Machine-learning estimates, not calculations

compound  theory  remark  work of separation W_sep [J m⁻²]
molybdenum disilicide (001)/zinc antimonate (100) stack  estimated r²SCAN+rVV10  this method failed a lab check: work of separation  2.91